Estimates, from a fitted model

# ML-estimated high-frequency dielectric constant; ML-estimated formation enthalpy [eV/at.]; ML-estimated bulk modulus [GPa]; ML-estimated thermal conductivity [W/(cm K)]
La$_{0.4}$Sr$_{0.6}$MnO$_3$: 6.6 -2.72 162 0.087
SmHSe: 8 -1.59 84 0.0348
Mn0.2Cr1.8CdO4: 4.6 -2.13 199 0.066
Ce$_2$Ba$_4$Ge$_2$TeO$_{10}$: 3.8 -2.97 82 0.0182
ZnEu$_2$SbAs: 13 -1.07 46.3 0.0102
Ti$_4$Nd$_2$Ca$_6$C$_3$O$_{23}$: 3.9 -3.09 116 0.0166
CsSiNbO$_5$: 3.6 -2.88 75 0.0167
Hg$_2$La$_3$Rb$_3$P$_4$S$_{18}$: 5.1 -1.18 28.7 0.0060
EuNa$_2$GeO$_4$ (P3$_1$21, No. 152): 3.0 -2.40 64 0.0279
Co$_{0.91}$Fe$_{0.09}$O: 5.3 -1.31 177 0.063
GeNb$_2$Se$_6$: 13 -0.75 44.4 0.0210
InSi: 19 0.08 59 0.149
Fe0.874Cu0.046O: 7.1 -1.49 165 0.0485
CoIn$_2$Te$_4$: 10 -0.33 30.6 0.0173
ZrH$_4$S$_2$O$_{10}$ (P2$_1$/c, No. 14): 2.7 -1.78 34.5 0.0223
Zn$_2$O$_5$Cr: 4.3 -1.72 64 0.0257
B$_{0.3}$La$_{1.7}$O$_3$: 4.0 -3.65 122 0.0230
Zn$_2$SrO$_2$Cl$_2$ (P2$_1$/c, No. 14): 3.1 -2.20 50 0.0153
InAsO$_4$: 3.3 -1.69 88 0.106
Sn$_2$GaKS$_4$: 6.5 -0.80 23.4 0.0098
IS$_2$: 5.8 0.01 10.5 0.0198
WI$_6$ (Pnma, No. 62): 8 -0.14 12.2 0.0086
In$_{0.15}$Al$_{0.85}$N: 4.4 -1.39 187 0.152
Cu$_2$ZnSnS$_{1.65}$Se$_{2.35}$: 8 -0.53 65 0.0287
Al$_6$In$_2$Mg$_6$Sb$_{14}$Sr$_3$: 11 -0.49 42.1 0.0146
VNaGeO$_5$: 3.9 -2.23 82 0.0331
TmNbNiO5: 4.6 -2.86 164 0.0224
Si0.96Ge0.04 (Fm-3): 12 -0.05 93 0.355
CaPb3Ti4O12: 6.0 -2.74 98 0.0174